- Pd4P (space group I41/a, no. 88): ML-r²SCAN visible light transmittance of a 10 nm film 29 %
- Mg5Y (space group P6/mmm, no. 191): ML-r²SCAN visible light transmittance of a 10 nm film 22 %
- Zn6IrTc2 (space group P-3m1, no. 164): ML-r²SCAN visible light transmittance of a 10 nm film 22 %
- ZnFe4Ti (space group F-43m, no. 216): ML-r²SCAN visible light transmittance of a 10 nm film 21 %